Surrogate-model predictions

monoclinic HfO2 [P21/c], nearest-neighbor pair of substitutional sulfur on the oxygen sublattice and molybdenum substituting for hafnium
functional: surrogate HSE06
remark: shallow levels aren't counted
thermodynamic charge transition level (+6/+4) from the valence band: 1.09 eV

monoclinic ZrO2, Be_Zr-Cl_i pair
functional: ML-estimated HSE06
reaction energy gain for Be_Zr(-1) + Cl_i(+1) → Be_Zr–Cl_i(0): 2.09 eV